Estimates for ideal, clean interfaces

formula	theory	work of separation [J m-2]
cubic Ir2P (100) covered by cubic Pb (110)	estimated r²SCAN+rVV10	2.98